To the reader: each result here is what a machine-learned model estimates the named functional would give, not a calculation or measurement. Some random noise has been added.

The defect-pair binding energy (all species neutral, positive for attraction) obtained with ML-predicted HSE06 for a complex of one vanadium atom in an interstitial position and a single N interstitial at nearest-neighbour separation in α-quartz SiO2 is 5.98 eV.
As for the nearest-neighbour pair of a single Li adatom and Sb on the Mo sublattice in monolayer MoTe2, the neutral binding energy (referenced to the two isolated neutral defects, positive if pairing is favoured) with ML-predicted HSE06 comes out at about 1.66 eV.
The entry for La on the Al sublattice immediately neighbouring the Pt_i defect in wurtzite AlN records the ML-predicted HSE06 pair binding strength (energy by which the neutral pair lies below its separate neutral constituents) as 0.6 eV.
We consider the Zr_Mo substitutional defect and a single Ni atom replacing Mo in adjacent positions in the monolayer MoS2 lattice (remark: all defects neutral), for which the ML-predicted HSE06 pair binding energy is 0.70 eV.
Based on ML-predicted HSE06, the neutral complex binding energy for the Bi-on-O substitution and Mo occupying one Hf site side by side in hafnon, HfSiO4 is estimated at 2.0 eV.
Result for Al on the Zr sublattice as a nearest neighbour of Ni at a site normally held by Zr in ZrO2, ML-predicted HSE06 level, neutral-state binding energy: 0.5 eV.
For one Zn atom adsorbed on the sheet and the N_Mo substitutional defect side by side in monolayer MoTe2, the neutral binding energy (referenced to the two isolated neutral defects, positive if pairing is favoured) expected from ML-predicted HSE06 is 3.7 eV.
For H substituting for O immediately neighbouring a single S interstitial in θ-Al2O3, ML-predicted HSE06 gives the neutral-state binding energy as 3.97 eV.
For the binding energy (neutral pair relative to its separate neutral parts, positive if bound) of SnO2 with Hf at an interstitial site sitting right next to substitutional In on the Sn site, ML-predicted HSE06 yields 3.8 eV.
Using ML-predicted HSE06, we find that the association energy (energy released on pairing, with all species neutral) for Mn on the Hf sublattice next to O at an interstitial site in HfZrO4 (Pc) is about 1.4 eV.
For the 1NN complex of interstitial Ti with As occupying one O site in ZrSiO4 (I41/amd), ML-predicted HSE06 gives the pair binding energy (neutral charge states, negative if unbound) as 4.38 eV.
Evaluating the binding energy (separated minus paired, all defects neutral) for interstitial Al in the first coordination shell of Se at a site normally held by O in bixbyite Sc2O3 with ML-predicted HSE06 gives 0.4 eV.
Going by ML-predicted HSE06, the pairwise binding energy for one Nb atom in an interstitial position in the first coordination shell of O occupying one C site in SiC (P63mc) (remark: all defects neutral) should be 2.6 eV.
Based on ML-predicted HSE06, the pair binding energy (neutral charge states, negative if unbound) for C on the O sublattice and Ba on the In sublattice on neighbouring sites in In2O3 (Ia-3) is estimated at 1.77 eV.
Result for one vanadium atom in place of a host Zr atom with an extra Li atom between lattice sites as its nearest neighbour in monoclinic ZrO2 (remark: all defects neutral), ML-predicted HSE06 level, binding energy: 0.9 eV.
